According to ML-r²SCAN+U, monoclinic AgFeF₅ (space group C2/c, no. 15) (remark: without LO-TO splitting) has a highest zone-center phonon of 580 cm⁻¹.

According to ML-r²SCANh, BaLaZrN3 (space group P21/m) (remark: without LO-TO splitting) has a highest zone-center phonon of 650 cm⁻¹.

At the ML-r2SCAN level, monoclinic Sr₂₃BeHf₄O₃₂ (space group Cm, no. 8) (remark: without LO-TO splitting) shows a highest zone-center phonon of 679 cm⁻¹.

At the ML-r²SCAN+rVV10 level, rhombohedral AgInTeS (space group R3m, no. 160) (remark: without LO-TO splitting) shows a highest zone-center phonon of 282 cm⁻¹.

At the ML-r2SCAN level, monoclinic Ni₇GeO₁₂ (space group C2, no. 5) (remark: without LO-TO splitting) shows a highest zone-center phonon of 678 cm⁻¹.

At the ML-r2SCAN level, rhombohedral Pb₂HfZrO₆ (space group R3, no. 146) (remark: without LO-TO splitting) shows a highest zone-center phonon of 770 cm⁻¹.

According to ML-r2SCAN, tetragonal Cu₂ZnSiS₄ (space group I4̄2m, no. 121) (remark: without LO-TO splitting) has a highest zone-center phonon of 507 cm⁻¹.

According to ML-r2SCAN, tetragonal BaMnZnS₃ (space group P4₂/nmc, no. 137) (remark: without LO-TO splitting) has a highest zone-center phonon of 345 cm⁻¹.